Learned estimates of DFT results (not simulated directly).

formula  symmetry  case  method  remark  result
Fr3Cu3Ag8F21  Pmma, No. 51  -  ML-DFT (r2SCAN)  -  magnetic moment 0.034 μB/atom
Sr4PaIr2Pd4  C222_1, No. 20  -  ML-DFT (r2SCAN)  -  reflectance (λ = 450 nm) 45.8 %
TiAl (101) [P4/mmm] contact on ZnS (110) [F-43m]  -  -  ML-r2SCAN+rVV10 with HSE06 band edges  this method failed a lab check  p-type SBH 2.50 eV
C14H11NO3Mo  P-1, No. 2  -  ML-r2SCAN+rVV10  -  energy difference between the first and second conduction bands 0.05 eV
BaTa2V4S5O9  Pmmn, No. 59  -  ML-hybrid DFT (HSE06)  -  reflectance R (hν < Eg) 0.166
lithium hexafluoromanganate(IV)  P4_2/mnm, No. 136  -  ML-r2SCAN+U  -  saturation magnetic polarisation Js 0.372 T
CsNaHgF6  P312, No. 149  -  ML-DFT (r2SCAN)  -  m*_DOS (electrons) 19.4 m_0
Mg3AuC  Pm-3m, No. 221  -  ML-DFT (r2SCAN)  -  visible light transmittance of a 10 nm film 39.7 %
Lu2Al2SnMoO11  P2_1/c, No. 14  -  ML-hybrid DFT (HSE06)  -  estimated minimum direct band gap 3.57 eV
MgSiO3  R-3  (10-11) surface  ML-DFT (r2SCAN)  -  ESS − EV (filled surface states) 0.65 eV
Nd2WO6  P2/c  at 300 K  ML-DFT (r2SCAN)  -  CV 2.39 MJ/(m³ K)
ordered LaFe2Sn1.5Si0.5  P-4m2, No. 115  -  ML-DFT (r2SCAN)  -  rms Fermi velocity ⟨v_F²⟩^(1/2) 2.46 ×10⁵ m/s
Hf2As2S  P6_3/mmc, No. 194  -  ML-DFT (r2SCAN)  -  phonon free energy Fph(50 K) 30.9 meV atom⁻¹
Ti5Ga2In2  Cmce, No. 64  -  ML-DFT (r2SCAN)  -  total DOS at the Fermi energy 0.65 per eV per atom
SrTc2P2Ir5  R-3  -  ML-DFT (r2SCAN)  -  lowest plasmon energy 19.9 eV
Rb3Ag15PbS11  C2/c  -  ML-DFT (r2SCAN)  -  elastic constant C13 32 GPa